README: all listed values are machine-learned estimates of what the stated method would give and should not be cited as calculations or measurements. Some random noise has been added.

With the ML-predicted HSE06 functional, the pairing energy (isolated neutral defects minus neutral pair, positive if bound) for the H_S substitutional defect and an empty Zn lattice site in adjacent positions in the ZnS (F-43m) lattice works out to about 2.3 eV.
Question: For the Cl interstitial as a nearest neighbour of a single Br atom replacing O in La2O3 (P-3m1), what is the defect binding energy (pair and separate parts all uncharged, positive means bound) in ML-predicted HSE06? Answer: 2.7 eV.
We report the ML-predicted HSE06 neutral-pair binding energy (positive when the pair is more stable than its separate neutral parts) for a pair of adjacent defects in wurtzite AlN comprising the Ru-on-Al substitution and Ti occupying one Al site as 0.7 eV.
Applied to a complex of the Mo_W substitutional defect and the Li-on-W substitution at nearest-neighbour separation in monolayer WS2, ML-predicted HSE06 gives the association energy (energy released on pairing, with all species neutral) as 1.0 eV.
The ML-predicted HSE06 data give the binding energy (separated minus paired, all defects neutral) for a defect pair in SrTiO3 (I4/mcm) with interstitial Zn next to Co at an interstitial site as 0.8 eV.
As for one Sc atom in an interstitial position and one Nb atom in an interstitial position side by side in rock-salt MgO, the defect-pair binding energy (all species neutral, positive for attraction) with ML-predicted HSE06 comes out at 4.2 eV.
